We used a machine-learned model to estimate what the named method would give for every value below; these are not calculations or measurements. Some random noise has been added.

Surrogate r²SCAN+rVV10 | the Pd (001)/rutile-structured TiO2 (110) boundary decorated with 0.73 ML of nitrogen (remark: this method failed a lab check: a work of adhesion's change between two substrates) | interfacial work of separation | about 0.40 J/m^2
With surrogate HSE06 hybrid DFT, the pairing energy (energy cost of separating the pair) for neutral defects for Sc at an interstitial site paired with Cl at an interstitial site in sinoite (disilicon dinitride oxide) is about 5.4 eV.
The pairing energy for neutral defects (energy released on pairing) that surrogate HSE06 hybrid DFT assigns to Ru on La's site next to interstitial Fe in hexagonal La2O3 (P-3m1) is 3.1 eV.
Turning to an interface between a-Tb2O3 and Si (001) containing an extra tungsten atom between lattice sites (remark: an idealized interface; a learned potential made the glass), the surrogate r2SCAN meta-GGA dopant segregation energy (best interface site relative to the semiconductor interior, negative if the interface is preferred) amounts to about -1.9 eV.
The surrogate HSE06 hybrid DFT value of the total binding energy for a vacancy with two Sb and one Te on neighbouring lattice sites in Si-I (remark: all defects neutral) is 6.0 eV.
Density functional theory with surrogate HSE06 hybrid DFT puts the binding energy (positive if they attract) (between neutral defects) for As on O's site next to Ru on Ti's site in tetragonal SrTiO3 (I4/mcm) at 1.6 eV.
For one oxygen atom in an interstitial position at the buried interface of a-Al0.8Y0.2O1.5-covered Ge (001) (remark: an idealized interface; a learned potential made the glass), we find the surrogate r2SCAN meta-GGA segregation energy (energy change on moving the dopant from inside the semiconductor to its most stable interface site) to be -0.7 eV.
Here the binding energy of the complex (neutral defects, positive = bound) for La on Ge's site next to interstitial Zr in zinc-blende SiGe (F-43m, an ordered alloy) is given by surrogate HSE06 hybrid DFT as 2.4 eV.
Turning to interstitial Pd next to interstitial Ta in cubic Sc2O3 (Ia-3), the surrogate HSE06 hybrid DFT binding energy (positive if they attract) (between neutral defects) amounts to about 1.53 eV.
For the (H_N–Fe_B) defect complex in c-boron nitride, the association energy (neutral pair from neutral constituents, > 0 is attractive) expected from surrogate HSE06 hybrid DFT is 2.5 eV.
Density functional theory with surrogate HSE06 hybrid DFT puts the binding energy E_b (isolated defects minus complex) for neutral defects for the (Mn_Si–Sb_Si) defect complex in zinc-blende SiGe (compositionally ordered alloy) at about 1.67 eV.
